A fitted model's guesses for known or invented materials (not first-principles results)

crystal  symmetry  functional  permittivity at 633 nm (ε2)
SrRu2Si2  I4/mmm  ML-r²SCAN  12
Y14Al18Zn4Ru3  Pm-3m  ML-r²SCAN  24
La2Pd3Pb4Ge  P-4m2  ML-r²SCAN  18
BaAsSi  P-1  ML-r²SCAN  7
Y4Mg3Sc2Ga12Pd9  P-4m2  ML-r²SCAN  15
La2MgAuP2  P-6m2  ML-r²SCAN  10
BaIrMg3  Imma  ML-r²SCAN  10
CuSiSnHgAs4  Amm2  ML-r²SCAN  9
FeCoSn  P2_1/m  ML-r²SCAN  20
SrYPt2Zn2  P-3m1  ML-r²SCAN  14
Zr2Mn3Ru  Cmcm  ML-r²SCAN  28
Ti13In9Co4AgGe3  P2/m  ML-r²SCAN  24
Y2Zr7Hg2N7  Pmma  ML-r²SCAN  14
SrTiSb2  I4/mcm  ML-r²SCAN+rVV10  12
Ba2AuIrC2  Pmmm  ML-r²SCAN  6
ZrSc3Ru4  Pmma  ML-r²SCAN  14
Y4Hf6Nb2Pt3Rh9  Cmmm  ML-r²SCAN  17
TaPt  P4/nmm  ML-r²SCAN  21
Ca21Nd5Hf6Ga2Rh3  P4mm  ML-r²SCAN  13
ThPtGa2  P2_1  ML-r²SCAN  24
LuPtSi3  Cmmm  ML-r²SCAN  17
Mo2PAu  P63/mmc  ML-r²SCAN  22
ZnCu4Al  C2/m  ML-r²SCAN  4
Sc2PdCu2  C2/m  ML-r²SCAN  13